Estimated by a model fitted to DFT

wurtzite AlN (P63mc), W on Al's site next to Zr on Al's site by ML-HSE06 → complex binding energy ((W(Al)-Zr(Al)) (q = -2) formed from W(Al) (q = -1) + Zr(Al) (q = -1), energy cost of separating the pair) 1.31 eV
zinc-blende SiGe (F-43m), C on Si's site next to Se on Ge's site, an ordered alloy by ML-estimated HSE06 → complex binding energy ((C(Si)-Se(Ge)) (q = 0) formed from C(Si) (q = 0) + Se(Ge) (q = 0), energy cost of separating the pair) 0.77 eV
monoclinic HfO2 (P21/c), Li on Hf's site next to interstitial Cu by ML-HSE06 → complex binding energy (neutral pair from neutral constituents, energy cost of separating the pair) 7.24 eV
carbon (Fd-3m), Fe diffusing interstitially, diamond-cubic, q=0 by surrogate HSE06 → migration barrier 1.23 eV
bixbyite indium sesquioxide, Be–Y complex (Be(i)–Y(In)) by surrogate HSE06 → complex binding energy (E_F at the CBM, energy cost of separating the pair) 0.12 eV
tetragonal strontium titanium oxide, Be–Ca complex (Be(i)–Ca(Ti)) by surrogate HSE06 → complex binding energy (E_F at midgap, energy cost of separating the pair) 0.2 eV
monoclinic ZrO2 (P21/c), Al on Zr's site next to Sn on Zr's site by ML-predicted HSE06 (remark: shallow levels aren't counted) → (-1/-3) CTL above the VBM 4.21 eV
3C-carborundum, N–F complex (N(i)–F(C)) by ML-HSE06 → complex binding energy ((F(C)-N(i)) (q = +2) formed from F(C) (q = +1) + N(i) (q = +1), energy cost of separating the pair) 3.26 eV
disilicon dinitride oxide (Cmc21), Sn diffusing interstitially, orthorhombic, q=0 by surrogate HSE06 → migration barrier 0.86 eV
wurtzite zinc(II) oxide, Zn–vacancy complex (Zn(i)–V(O)) by ML-predicted HSE06 → complex binding energy ((V(O)-Zn(i)) (q = +2) formed from V(O) (q = 0) + Zn(i) (q = +2), energy cost of separating the pair) 0.85 eV
β-Ga2O3 (C2/m), Nb on Ga's site next to S on O's site by estimated HSE06 (remark: shallow levels aren't counted) → (+4/+2) CTL above the VBM 1.12 eV
low quartz (silicon dioxide), K–Sn complex (K(i)–Sn(Si)) by surrogate HSE06 → complex binding energy ((Sn(Si)-K(i)) (q = +1) formed from Sn(Si) (q = 0) + K(i) (q = +1), energy cost of separating the pair) 0.22 eV